Estimates, from a fitted model

For each compound: ML-estimated refraction index; ML-estimated volume per atom [Å³]; ML-estimated band gap [eV]; ML-estimated room-temperature thermal conductivity [W m⁻¹ K⁻¹]
AlF12GeLi3Sr, 1.38 11.7 8.94 1.75
K0.9Na0.1FeS2O8, 1.69 13.6 2.58 3.30
Ba6H6Li3N6O3Tb, 2.06 15.0 2.71 1.24
Bi2Gd2O9Sm2, 2.20 15.5 3.07 1.21
As2Ba2MoO9, 1.82 16.1 3.43 1.87
K2Mg2O12Se3 (P213, No. 198), 1.60 14.2 5.08 1.99
H8IN4Ta, 1.88 12.1 2.98 1.61
Ba2F6Hg, 1.52 17.6 5.41 1.44
yttrium zirconate (Fm-3m, No. 225), 2.03 13.1 4.79 2.22
RbAlCl4·2H2O, 1.53 18.4 7.03 0.87
Ba2HoNb0.7Sb0.3Ce0.018O6.04, 2.08 15.0 3.73 2.40
FOP, 1.49 17.1 6.62 3.65
B3Ca4LuO10, 1.72 12.3 6.38 2.57
H8PdC2Br4 (P4/mmm, No. 123), 1.82 15.1 2.44 1.28
La9Eu2Ga5O24, 1.95 15.0 3.34 2.88
B3LiS5, 2.19 18.0 3.44 4.64